Rough figures, taken from calculations and perturbed at random

approximate HSE06 hybrid DFT run on 4H-SiC in P63mc, carbon-site phosphorus neighboring silicon-site germanium finished: binding energy of the complex (Fermi energy at the conduction band edge, energy released on pairing) = 0.12 eV
approximate HSE06 hybrid DFT run on m-ZrO2, zirconium–oxygen divacancy (remark: the host may rearrange around v_O–v_Zr(+1); the host may rearrange around v_Zr(-1); v_Zr can rearrange into a lower defect) finished: binding energy of the complex ((V_O–V_Zr)^{•} from V_O^{••} + V_Zr′, energy released on pairing) = 1.91 eV
approximate HSE06 hybrid DFT run on monoclinic HfO2, hafnium vacancy neighboring hafnium-site zirconium (remark: the host may rearrange around Zr_Hf–v_Hf(0); the host may rearrange around v_Hf(0)) finished: binding energy of the complex (neutral defects, energy released on pairing) = 0.74 eV
approximate HSE06 hybrid DFT run on zinc-blende GaSb in F-43m, interstitial H next to interstitial H finished: binding energy of the complex (neutral defects, energy released on pairing) = 2.6 eV
approximate HSE06 hybrid DFT run on alpha-Al2O3 in R-3c, La on Al's site next to interstitial Cu (remark: La_Al–Cu_i(+4) may not be converged) finished: binding energy of the complex (Fermi energy at the valence band edge, energy released on pairing) = -1.09 eV
approximate HSE06 hybrid DFT run on Si2N2O in Cmc21, oxygen vacancy neighboring a nitrogen-on-oxygen antisite finished: binding energy of the complex ((N_O–V_O)^{•} from N_O^{×} + V_O^{•}, energy released on pairing) = 0.65 eV
approximate HSE06 hybrid DFT run on ordered Hf0.5Zr0.5O2 in Pc, interstitial hydrogen neighboring the hafnium vacancy, an ordered alloy (remark: v_Hf can rearrange into a lower defect) finished: binding energy of the complex ((V_Hf–H_i)′ from V_Hf′′ + H_i^{•}, energy released on pairing) = 1.97 eV